These calculated values have been blurred a little, so none is exact

According to approximate HSE06, the Mg_Hf-Si_Hf pair in monoclinic HfO2 (remark: some electrons of Mg_Hf–Si_Hf(-3) may be the host's own) has a position of the -2/-3 level above the VBM of 4.86 eV.
At the approximate HSE06 level, the 1NN complex of Ti at a site normally held by Si with a single S atom replacing C in 4H-SiC (P63mc) shows a thermodynamic charge transition level (+1/0) from the valence band of 2.29 eV.